Machine-learning estimates, not calculations

Within ML-estimated r²SCAN+rVV10, Pmmn Cu3Al(021) on P63mc GaN(10-10) (remark: this method failed a lab check: work of separation) is found to have a work of separation W_sep of 1.91 J/m2.
a film of silver subfluoride (01-11) (P-3m1) on palladium silicide (11-21) (P-62m) was studied in ML-estimated r²SCAN+rVV10, where its work of separation W_sep equals 1.79 J/m2.
Within ML-estimated r²SCAN+rVV10, Pm-3m AuZn(110) on P63/mmc Ti(10-11) is found to have a work of separation W_sep of 3.49 J/m2.
a film of barium hexafluorostannate (01-12) (R-3) on Zr3GeO8 (001) (I-42m) was studied in ML-estimated r²SCAN+rVV10, where its work of separation W_sep equals 1.13 J/m2.